A machine-learned model estimated all of the following values to approximate the stated functional; they are not calculations or measurements. Some random noise has been added.

The table lists the surrogate r2SCAN interface segregation energy (lowest-energy interface site minus semiconductor bulk site) for the Eu/Si(001) interface with a substitutional Sb atom (remark: an idealized interface) as -4.16 eV.
For the first-neighbour pair formed by a single N interstitial and P substituting for O in Hf0.5Zr0.5O2 in hafnia's polar orthorhombic form, with Hf and Zr in alternate (001) planes, we find the surrogate HSE06 neutral complex binding energy to be about 4.3 eV.
The surrogate r2SCAN+rVV10 prediction for the work of separation (relaxed separated slabs minus the joined interface, per unit area, with the impurity on its preferred side) of Ag(111) in contact with ζ-Fe2N-type W2C(111) across an interface containing 8.2e14 S atoms per square centimetre (remark: this method has passed no lab check, and failed one on pairs that react) is about 1.2 J/m2.
Estimated trapping energy (energy released when the neutral cluster binds one more neutral interstitial) for a cluster of three Sb substituted next to a vacancy in germanium after capturing interstitial vanadium (surrogate HSE06): about 2.1 eV.
We consider a monovacancy with two Mg substituted in its first shell in silicon with Ti at an interstitial site attached (remark: all defects neutral), for which the surrogate HSE06 interstitial-to-cluster binding energy is 1.67 eV.
Q: What is the surrogate r2SCAN relaxed film-substrate work of separation for the Pd(111)/rhombohedral MoB2-type MoB2(10-14) interface with O at 0.75 monolayer coverage (remark: not checked against measurements)? A: about 0.86 J/m2.
Result for the Bi-on-Si substitution located at the Si(001)/GdSi2 boundary (remark: an idealized interface), surrogate r2SCAN level, dopant segregation energy (best interface site relative to the semiconductor interior, negative if the interface is preferred): -1.58 eV.
Entry for the V_O defect and one Cl atom in place of a host O atom in adjacent positions in the rutile SnO2 lattice: surrogate HSE06 pair dissociation energy (energy needed to split the neutral pair into isolated neutral defects) = -0.1 eV.
Within surrogate HSE06, the defect-defect binding energy for one Na atom in an interstitial position taken up by a vacant lattice site in silicon (remark: all defects neutral) comes to 1.9 eV.
The surrogate r2SCAN functional places the segregation energy for one Pd atom in an interstitial position located at the SiGe(110)/Gd boundary (remark: an idealized interface) at -3.0 eV.
